Neural-network predictions (not first-principles results).

Cmc21 Si2N2O(100) on C2/m AlNbO4(001)
functional: ML-r2SCAN+rVV10
remark: this method failed a lab check
W_sep: 2.16 J/m²

hexagonal TaSi2 (10-10)/wolframite InNbO4 (010) junction
functional: ML-r2SCAN+rVV10
remark: this method failed a lab check
W_sep: 2.22 J/m²

cubic YP (100)/cubic Rb2O (110) junction
functional: ML-r2SCAN+rVV10
remark: this method failed a lab check
W_sep: 0.97 J/m²

monoclinic Pt5Se4 (001)/rock-salt HoAs (100) junction
functional: ML-r2SCAN+rVV10
remark: this method failed a lab check
W_sep: 1.11 J/m²

delafossite PtCoO2 (0001)/cubic PbS (110) junction
functional: ML-r2SCAN+rVV10
remark: this method failed a lab check
W_sep: 3.02 J/m²

anti-ThCr2Si2-type Gd2BiO2 (101)/cubic GaSb (110) junction
functional: ML-r2SCAN+rVV10
remark: this method failed a lab check
W_sep: 0.73 J/m²

CsCl-type LiTl (110)/hexagonal ZnS (0001)A [4H polytype] junction
functional: ML-r2SCAN+rVV10
remark: this method failed a lab check
W_sep: 1.07 J/m²

antifluorite Ir2P (100)/monoclinic HfTe3 (001) junction
functional: ML-r2SCAN+rVV10
remark: this method failed a lab check
W_sep: 2.25 J/m²

tetragonal CuMnAs (001)/trigonal ZrS2 (0001) junction
functional: ML-r2SCAN+rVV10
remark: this method failed a lab check
W_sep: 1.47 J/m²

I-4 ZnAl2Se4(100) on Pnma LaFeO3(110)
functional: ML-r2SCAN+rVV10
remark: this method failed a lab check
W_sep: 0.53 J/m²

hexagonal Ti2InN (0001)/tetragonal PbTiO3 (100) junction
functional: ML-r2SCAN+rVV10
remark: this method failed a lab check
W_sep: 3.17 J/m²

cubic NiMnSb (110)/hexagonal SrAgP (10-10) junction
functional: ML-r2SCAN+rVV10
remark: this method failed a lab check
W_sep: 1.27 J/m²